To the reader: each result here is what a machine-learned model estimates the named functional would give, not a calculation or measurement. Some random noise has been added.

The interface segregation energy for the Be5Au/Si(100) interface with arsenic occupying one Si site (remark: an idealized interface), according to estimated DFT (r2SCAN), is -0.8 eV.
With the estimated DFT (r2SCAN) functional, the dopant segregation energy (positive if the dopant prefers the semiconductor interior to every interface site) for ScB2 on Si(100) with an interstitial manganese atom at the interface (remark: an idealized interface) works out to -2.2 eV.
For the B_i defect at the interface that Si(111) forms with CoSi (FeSi type) (remark: an idealized interface), estimated DFT (r2SCAN) gives the bulk-to-interface segregation energy as -3.6 eV.
Within estimated DFT (r2SCAN), the segregation energy (energy change on moving the dopant from inside the semiconductor to its most stable interface site) for substitutional boron on the Si site located at the SiGe(110)/CoSi boundary (remark: an idealized interface) comes to -0.3 eV.
Entry for the ruthenium interstitial where Au (fcc) meets Si(110) (remark: an idealized interface): estimated DFT (r2SCAN) best-site segregation energy (interface minus semiconductor interior) = -1.3 eV.
